Surrogate-model predictions

A single Fe atom replacing Ga immediately neighbouring one Al atom in place of a host Ga atom in beta-Ga2O3 (C2/m) was studied in ML-predicted HSE06 (remark: shallow levels aren't counted), where its +1/0 level relative to the VBM equals 0.67 eV.
A Cu atom at an interstitial site paired with an extra, interstitial Ni atom in zinc-blende ZnSe was studied in ML-estimated HSE06, where its binding energy for all-neutral constituents equals 0.31 eV.
Within ML-predicted HSE06, P on the Hf site paired with W substituting for Hf in HfO2 (Pca21) is found to have an energy gain upon P_Hf(-1) + W_Hf(-1) → P_Hf–W_Hf(-2) of 0.26 eV.
Within ML-estimated HSE06, a complex of molybdenum in place of one gallium atom and a P_i interstitial in cubic GaP is found to have a binding energy (positive if they attract) (Mo_Ga(-1) + P_i(-1) → Mo_Ga–P_i(-2)) of 0.79 eV.
Within ML-HSE06, the -6 state of the Mg_Zr-V_Zr pair in ZrO2 (tetragonal) is found to have a kinetic barrier to long-range diffusion of 2.67 eV.
Within ML-estimated HSE06, a vacancy of Hf next to interstitial Cu in Hf0.5Zr0.5O2 in hafnia's polar orthorhombic form, with Hf and Zr in alternate (001) planes (remark: shallow levels aren't counted) is found to have a (+1/-1) level measured from the valence band maximum of 1.43 eV.
Within ML-estimated HSE06, a Ta atom occupying a Si site beside a Si atom occupying a Hf site in HfSiO4 (I41/amd) is found to have an energy gain upon Si_Hf(-1) + Ta_Si(+1) → Si_Hf–Ta_Si(0) of 1.38 eV.
The Zr_Al substitutional defect immediately neighbouring Sb on the Al sublattice in wurtzite AlN was studied in ML-estimated HSE06, where its binding energy (positive if they attract) (Fermi level at the conduction band's bottom) equals 1.19 eV.